According to ML-r²SCAN, W4CSb in C2/c has an interband ε2 (0.5 eV) of 69.
According to ML-r²SCAN, IrCo3 in No. 123 has an interband ε2 (0.5 eV) of 81.
At the ML-r²SCAN level, FePdSn2 in No. 123 shows an interband ε2 (0.5 eV) of 57.
According to ML-r²SCAN+rVV10, BaZnKBi2 in No. 12 has an interband ε2 (0.5 eV) of 4.23.
According to ML-r²SCAN, Y3PdGa3Sn2 in P-62m has an interband ε2 (0.5 eV) of 27.2.
At the ML-r²SCAN level, YCe4S8 in R-3m shows an interband ε2 (0.5 eV) of 2.00.
According to ML-r²SCAN, Ti9V6Ga6Mo5 in No. 123 has an interband ε2 (0.5 eV) of 73.
According to ML-r²SCAN, Ca2Ni2Sn3 in No. 12 has an interband ε2 (0.5 eV) of 47.
At the ML-r²SCAN+rVV10 level, La4NS3 in No. 65 shows an interband ε2 (0.5 eV) of 42.0.
At the ML-r²SCAN level, LaPdAgGe2 in No. 119 shows an interband ε2 (0.5 eV) of 23.3.
According to ML-r²SCAN, Nd7Zn3Ag11Hg7 in No. 187 has an interband ε2 (0.5 eV) of 103.
At the ML-r²SCAN level, Ba2Au3 in No. 166 shows an interband ε2 (0.5 eV) of 32.4.